Task: estimate the ML-r2SCAN+rVV10 with HSE06 band edges result for cubic LaZn(110) on a cubic ZnTe(110) substrate (remark: this method failed a lab check).
Answer: electron Schottky barrier 0.8 eV

Q: What does ML-r2SCAN+rVV10 with HSE06 band edges give for orthorhombic Ni₃B(001) on a trigonal La₂O₃(0001) substrate (remark: this method failed a lab check)?
A: The electron Schottky barrier is 2.1 eV.

Q: What does ML-r2SCAN+rVV10 with HSE06 band edges give for P-3m1 PtTe2(0001) on P4/nmm BaHBr(001) (remark: this method failed a lab check)?
A: The electron Schottky barrier is 2.4 eV.

Q: What does ML-r2SCAN+rVV10 with HSE06 band edges give for fcc Cu(100) on a tetragonal MgSiAs₂(110) substrate, lattice match 3 (remark: this method failed a lab check)?
A: The electron Schottky barrier is 0.7 eV.